Estimates for ideal, clean interfaces

Compound; Functional; Work of separation [J/m²]
Pd4S(100)/body-centered cubic W(110) stack; ML-predicted r2SCAN+rVV10; 5
MgS(100)/cubic HfO2(110) stack; ML-predicted r2SCAN+rVV10; 1